GaN with an a-Hf0.7Ge0.3O2 overlayer by ML-r²SCAN with hybrid band edges (remark: a learned potential made the glass; this method failed a lab check) → conduction-edge offset (barrier for electrons) 1.8 eV
amorphous GaScO3 on InAlAs2 by ML-r²SCAN with hybrid band edges (remark: a learned potential made the glass; this method failed a lab check) → conduction-edge offset (barrier for electrons) 0.9 eV
4H-SiC with an a-Mg0.7Hf0.3O1.3 overlayer by ML-r²SCAN with hybrid band edges (remark: a learned potential made the glass; this method failed a lab check) → conduction-edge offset (barrier for electrons) 0.4 eV
Si3Ge with an a-Fe0.7Ti0.3O1.65 overlayer by ML-r²SCAN with hybrid band edges (remark: a learned potential made the glass; this method failed a lab check) → conduction-edge offset (barrier for electrons) 0.6 eV
1L-MoS2 with an a-SrMgO2 overlayer by ML-r²SCAN with hybrid band edges (remark: a learned potential made the glass; this method failed a lab check) → conduction-edge offset (barrier for electrons) 3.2 eV
4H-SiC with an a-Si0.6Nb0.4O2.2 overlayer by ML-r²SCAN with hybrid band edges (remark: a learned potential made the glass; this method failed a lab check) → conduction-edge offset (barrier for electrons) 0.7 eV
Ge with an a-Ti0.6Ga0.4O1.8 overlayer by ML-r²SCAN with hybrid band edges (remark: a learned potential made the glass; this method failed a lab check) → conduction-edge offset (barrier for electrons) 1.4 eV
4H-SiC with an a-AlHoO3 overlayer by ML-r²SCAN with hybrid band edges (remark: a learned potential made the glass; this method failed a lab check; 4f levels left out) → conduction-edge offset (barrier for electrons) 0.7 eV
1L-WSe2 with an a-Ti0.9Ba0.1O1.63N0.18 overlayer by ML-r²SCAN with hybrid band edges (remark: a learned potential made the glass; this method failed a lab check) → conduction-edge offset (barrier for electrons) 0.1 eV
amorphous YLaO3 on 4H-SiC by ML-r²SCAN with hybrid band edges (remark: a learned potential made the glass; this method failed a lab check) → conduction-edge offset (barrier for electrons) 0.0 eV
GaP with an a-Al0.9Lu0.1O0.91N0.39 overlayer by ML-r²SCAN with hybrid band edges (remark: a learned potential made the glass; this method failed a lab check) → conduction-edge offset (barrier for electrons) 1.3 eV
amorphous Tm0.7Sc0.3O1.29N0.14 on Ga2AsP by ML-r²SCAN with hybrid band edges (remark: a learned potential made the glass; this method failed a lab check; 4f levels left out) → conduction-edge offset (barrier for electrons) 1.5 eV
1L-WS2 with an a-Ca0.8Zr0.2O1.2 overlayer by ML-r²SCAN with hybrid band edges (remark: a learned potential made the glass; this method failed a lab check) → conduction-edge offset (barrier for electrons) 3.0 eV
1L-WSe2 with an a-Nb0.9Ti0.1O2.45 overlayer by ML-r²SCAN with hybrid band edges (remark: a learned potential made the glass; this method failed a lab check) → conduction-edge offset (barrier for electrons) -0.5 eV
amorphous Ga0.6Zr0.4O1.46N0.16 on InAs by ML-r²SCAN with hybrid band edges (remark: a learned potential made the glass; this method failed a lab check) → conduction-edge offset (barrier for electrons) 2.4 eV
Ge with an a-Lu0.7Al0.3O0.91N0.39 overlayer by ML-r²SCAN with hybrid band edges (remark: a learned potential made the glass; this method failed a lab check) → conduction-edge offset (barrier for electrons) 2.2 eV
GaN with an a-Dy0.6B0.4O1.5 overlayer by ML-r²SCAN with hybrid band edges (remark: a learned potential made the glass; this method failed a lab check; 4f levels left out) → conduction-edge offset (barrier for electrons) 2.4 eV
1L-MoTe2 with an a-Ti0.8Hf0.2O2 overlayer by ML-r²SCAN with hybrid band edges (remark: a learned potential made the glass; this method failed a lab check) → conduction-edge offset (barrier for electrons) 0.1 eV
4H-SiC with an a-Si0.7Tm0.3O1.85 overlayer by ML-r²SCAN with hybrid band edges (remark: a learned potential made the glass; this method failed a lab check; 4f levels left out) → conduction-edge offset (barrier for electrons) 2.1 eV
amorphous MgZrO3 on Ge by ML-r²SCAN with hybrid band edges (remark: a learned potential made the glass; this method failed a lab check) → conduction-edge offset (barrier for electrons) 2.6 eV
amorphous AlNbO4 on monolayer WS2 by ML-r²SCAN with hybrid band edges (remark: a learned potential made the glass; this method failed a lab check) → conduction-edge offset (barrier for electrons) 0.5 eV
GaN with an a-Al0.5Zr0.5O0.7N0.7 overlayer by ML-r²SCAN with hybrid band edges (remark: a learned potential made the glass; this method failed a lab check) → conduction-edge offset (barrier for electrons) 0.9 eV
amorphous In0.6Sr0.4O1.3 on GaAs by ML-r²SCAN with hybrid band edges (remark: a learned potential made the glass; this method failed a lab check) → conduction-edge offset (barrier for electrons) -0.4 eV
amorphous Al0.6Hf0.4O1.7 on monolayer MoS2 by ML-r²SCAN with hybrid band edges (remark: a learned potential made the glass; this method failed a lab check) → conduction-edge offset (barrier for electrons) 2.4 eV